Surrogate-model predictions

According to ML-HSE, the iron–hydrogen complex (Fe_{i}–H_{i}) in Ge has an E_bind for E_F at the CBM (energy released on pairing) of 0.93 eV.
At the ML-estimated HSE level, Cu on Al's site next to Lu on Al's site in α-Al2O3 (space group R-3c) (remark: shallow levels aren't counted) shows a (2+/1+) thermodynamic transition level above the valence band edge of 0.15 eV.
According to estimated HSE, the arsenic–manganese complex (As_{Ga}–Mn_{i}) in GaN has an E_bind for As_{Ga} (q = +1) + Mn_{i} (q = 0) -> (As_{Ga}-Mn_{i}) (q = +1) (energy released on pairing) of 1.04 eV.
According to surrogate HSE, the arsenic–indium complex (As_{In}–In_{i}) in InP has an E_bind for As_{In} (q = +2) + In_{i} (q = +1) -> (As_{In}-In_{i}) (q = +3) (energy released on pairing) of 0.57 eV.
According to surrogate HSE, the selenium–titanium complex (Se_{N}–Ti_{Al}) in AlN has an E_bind for neutral defects (energy released on pairing) of 1.77 eV.
According to surrogate HSE, the carbon–strontium complex (C_{Zr}–Sr_{Hf}) in monoclinic HfZrO4 (space group Pc) (ordered alloy) has an E_bind for C_{Zr} (q = -2) + Sr_{Hf} (q = -2) -> (C_{Zr}-Sr_{Hf}) (q = -4) (energy released on pairing) of 0.24 eV.
At the ML-HSE level, the phosphorus–zinc complex (P_{O}–Zn_{Si}) in low quartz (SiO2) (remark: shallow levels aren't counted) shows a (1+/0) thermodynamic transition level above the valence band edge of 3.25 eV.
According to ML-HSE, Fe on Si's site next to Ge on Zr's site in ZrSiO4 (space group I41/amd) (remark: shallow levels aren't counted) has a (3-/4-) thermodynamic transition level above the valence band edge of 5.62 eV.
At the ML-HSE level, In on Ce's site next to Ta on Ce's site in ceria (CeO2) (space group Fm-3m) (remark: shallow levels aren't counted) shows a (2+/1+) thermodynamic transition level above the valence band edge of 0.57 eV.
At the ML-HSE level, the iron–vacancy complex (Fe_{Cu}–V_{O}) in cubic Cu2O (space group Pn-3m) shows an E_bind for Fe_{Cu} (q = 0) + V_{O} (q = 0) -> (Fe_{Cu}-V_{O}) (q = 0) (energy released on pairing) of 0.16 eV.
At the ML-estimated HSE level, Co on C's site next to P on C's site in C (space group Fd-3m) shows an E_bind for E_F at the VBM (energy released on pairing) of -1.78 eV.
At the surrogate HSE level, a defect pair of a missing oxygen atom and vanadium at an interstitial site in alpha-quartz GeO2 shows an E_bind for V_{O} (q = 0) + vanadium_{i} (q = +2) -> (V_{O}-vanadium_{i}) (q = +2) (energy released on pairing) of 0.5 eV.